Estimated by a model fitted to DFT

According to ML-HSE, a Li substitutional on Zr neighboring an Ag substitutional on Hf (Li_Zr–Ag_Hf) in ordered Hf₀.₅Zr₀.₅O₂ (Pc, #7) (compositionally ordered alloy) (remark: shallow levels aren't counted) has a (-/2-) charge transition level above the VBM of 1.27 eV.

According to ML-estimated HSE, a N substitutional on Si neighboring a Be substitutional on Si (N_Si–Be_Si) in 4H-SiC (remark: shallow levels aren't counted) has a (+/0) charge transition level above the VBM of 0.02 eV.

At the ML-HSE level, a Na substitutional on Si neighboring a Mg substitutional on Si (Na_Si–Mg_Si) in low quartz (SiO₂) (remark: shallow levels aren't counted) shows a (2-/3-) charge transition level above the VBM of 4.69 eV.

At the ML-HSE level, a Ti substitutional on Hf neighboring a Sc substitutional on Hf (Ti_Hf–Sc_Hf) in hafnon (HfSiO₄) (remark: shallow levels aren't counted) shows a (+/0) charge transition level above the VBM of 0.15 eV.

According to ML-predicted HSE, an interstitial Mn atom neighboring a Si substitutional on As (Mnᵢ–Si_As) in zinc-blende GaAs (remark: shallow levels aren't counted) has a (0/-) charge transition level above the VBM of 1.28 eV.

According to ML-predicted HSE, an interstitial Mn atom neighboring As on a lattice site (Mnᵢ–As_Si) in diamond cubic Si (remark: shallow levels aren't counted) has a (2+/+) charge transition level above the VBM of 0.58 eV.

At the ML-estimated HSE level, a Sr substitutional on Si neighboring an Al substitutional on Ge (Sr_Si–Al_Ge) in zinc-blende Si₀.₅Ge₀.₅ (compositionally ordered alloy) (remark: shallow levels aren't counted) shows a (+/0) charge transition level above the VBM of 0.06 eV.

According to estimated HSE, F on O's site next to Te on O's site in HfO2 (Pca21) (remark: shallow levels aren't counted) has a (7+/5+) charge transition level above the VBM of 0.6 eV.

According to surrogate HSE, an interstitial vanadium atom neighboring a Si substitutional on Ga in α-GaN (remark: shallow levels aren't counted) has a (4+/3+) charge transition level above the VBM of 0.76 eV.

According to ML-estimated HSE, interstitial C next to interstitial O in 2H-MoS2 (P63/mmc) (remark: shallow levels aren't counted) has a (+/0) charge transition level above the VBM of 0.74 eV.

At the ML-estimated HSE level, an interstitial Cl atom neighboring an interstitial C atom (Clᵢ–Cᵢ) in c-In₂O₃ (remark: shallow levels aren't counted) shows a (5+/3+) charge transition level above the VBM of 1.26 eV.

At the ML-predicted HSE level, an interstitial Mn atom neighboring a Re substitutional on Ce (Mnᵢ–Re_Ce) in ceria (CeO₂) (Fm3̄m, #225) (remark: shallow levels aren't counted) shows a (3+/2+) charge transition level above the VBM of 2.34 eV.

According to estimated HSE, Zn on a lattice site neighboring N on a lattice site (Zn_C–N_C) in diamond (C) (remark: shallow levels aren't counted) has a (0/-) charge transition level above the VBM of 1.77 eV.

At the ML-estimated HSE level, an O self-interstitial neighboring an In substitutional on Be (Oᵢ–In_Be) in wurtzite BeO (remark: shallow levels aren't counted) shows a (-/3-) charge transition level above the VBM of 8.25 eV.

At the ML-HSE level, interstitial C next to interstitial H in cubic BAs (F-43m) (remark: shallow levels aren't counted) shows a (+/0) charge transition level above the VBM of 0.83 eV.

At the ML-estimated HSE level, an interstitial vanadium atom neighboring a Nb substitutional on Zr in monoclinic ZrO₂ (remark: shallow levels aren't counted) shows a (3+/2+) charge transition level above the VBM of 2.9 eV.